A fitted model's guesses (not simulated directly):

Formula & Method & Remark & Valence band step from LaYO3 to CaSn0.75Ti0.25O3 [eV] \\
\hline
CaSn0.75Ti0.25O3/LaYO3 on LaGa0.75Sc0.25O3(001) & an ML model of a dielectric-dependent hybrid + SOC & this method failed a lab check & -0.60 \\